# Estimates from a network trained on simulations (not first-principles results)

[ML-r2SCAN+rVV10 with HSE06 band edges] Pm-3m LaZn(100) on Fm-3m HfO2(111) (remark: this method failed a lab check): Ec − EF at the interface = 0.95 eV
[ML-r2SCAN+rVV10 with HSE06 band edges] Fm-3m Au(100)/P-31m SrSb₂O₆(10-11) interface (remark: this method failed a lab check): Ec − EF at the interface = 1.60 eV
[ML-r2SCAN+rVV10 with HSE06 band edges] Fm-3m Ag(111)/P6₃/mmc InSe(0001) interface (remark: this method failed a lab check): Ec − EF at the interface = -0.29 eV
[ML-r2SCAN+rVV10 with HSE06 band edges] P-3m1 TiSe₂(0001)/C2/m AlNbO₄(110) interface (remark: this method failed a lab check): Ec − EF at the interface = 2.73 eV
[ML-r2SCAN+rVV10 with HSE06 band edges] P63/mmc Ti(0001) on Fm-3m LuN(100) (remark: this method failed a lab check): Ec − EF at the interface = -0.19 eV
[ML-r2SCAN+rVV10 with HSE06 band edges] P2₁/m MoTe₂(001)/R-3m RbHoSe₂(10-14) interface (remark: this method failed a lab check; 4f levels left out): Ec − EF at the interface = 2.10 eV
[ML-r2SCAN+rVV10 with HSE06 band edges] P4/mmm FePt(101)/P-6m2 GaSe(0001) interface (remark: this method failed a lab check): Ec − EF at the interface = 0.53 eV
[ML-r2SCAN+rVV10 with HSE06 band edges] Fm-3m NbN(100)/Ia-3d Y₃Al₅O₁₂(100) interface, fit 3 (remark: this method failed a lab check): Ec − EF at the interface = 1.65 eV